Throughout this document, values are a machine-learned model's estimates of what the named functional would produce, not calculations or measurements. Some random noise has been added.

The binding energy (positive if they attract) (between neutral defects) obtained with ML-predicted HSE06 for a Cᵢ-Sr_Ge pair in Ge is 2.2 eV.
The short answer is that the ML-predicted r²SCAN separation energy per unit area (after relaxation, impurity kept on the side that minimizes the energy) for copper (001) on C-terminated tungsten carbide-type tungsten carbide (0001) with 7.8e14 atoms/cm² of oxygen where the two meet (remark: not checked against measurements) is 2.1 J m⁻².
For a substitutional bromine impurity at the silicon site adjacent to a zinc interstitial in zinc-blende SiGe (ordered alloy), we find the ML-predicted HSE06 pairing energy for neutral defects (positive if bound) to be 2.03 eV.
Next is gold (111) in contact with Pt-terminated delafossite-type PtCoO2 (0001) across an interface containing 4.2 fluorine atoms per square nanometre (remark: not checked against measurements), where ML-predicted r²SCAN puts the work of adhesion (energy per area to part the interface into relaxed surfaces, leaving the impurity where the energy is lower) at 1.7 J m⁻².
Based on ML-predicted r²SCAN, the relaxed work of separation (impurity left on the energetically preferred surface) for antimony (0001) on fluorite-type strontium fluoride (111) with 3.1 nitrogen atoms per square nanometre between them (remark: not checked against measurements) is estimated at about 0.1 J m⁻².
In ML-predicted r²SCAN, the separation energy per unit area (after relaxation, impurity kept on the side that minimizes the energy) associated with Sr-terminated orthorhombic perovskite-type strontium hafnate (010) covered first with fluorine at a dose of 5.0e14 cm^-2 and then with iridium (111) (remark: not checked against measurements) is about 1.02 J m⁻².
The table lists the ML-predicted r²SCAN bulk-to-interface transfer energy (dopant energy at the best interface site minus that in the semiconductor) for a substitutional beryllium atom at the buried interface of YNi (relaxed from COD 2106095)-covered silicon (001) (remark: an idealized interface) as -2.07 eV.
The ML-predicted r²SCAN result for the solute segregation energy (energy with the dopant at its preferred interface site less that with it in the semiconductor) of the C_Ge substitutional defect at the junction of yttrium and germanium (001) (remark: an idealized interface) is -1.8 eV.
The ML-predicted HSE06 binding energy (positive if they attract) (between neutral defects) for a complex of scandium in an interstitial position and a scandium-on-zinc substitution (Sc(i)–Sc(Zn)) in wurtzite ZnO is 0.59 eV.
Density functional theory with ML-predicted HSE06 puts the complex binding energy (neutral pair from neutral constituents, energy released on pairing) for fluorine in an interstitial position neighboring cobalt in an interstitial position in zinc-blende SiGe (F4̄3m, cubic, an ordered alloy) at 0.5 eV.
We report the ML-predicted r²SCAN+rVV10 impurity-modified work of separation for an overlayer of gold (111) on C40-type vanadium disilicide (0001) with 1.3e15 atoms/cm² of zirconium at the buried interface (remark: this method has passed no lab check, and failed one on pairs that react) as 3.7 J m⁻².
What does ML-predicted HSE06 give for the pair dissociation energy (energy needed to split the neutral pair into isolated neutral defects) of germanium at a site normally held by W paired with a single boron adatom at nearest-neighbour distance in tungsten disulfide monolayer? 4.40 eV.
